Estimated by a model fitted to DFT

We ran surrogate r²SCAN on interstitial Mn (Mn_i) diffusion in monoclinic HfO2 (q = +4) and found that its migration barrier is 2.65 eV.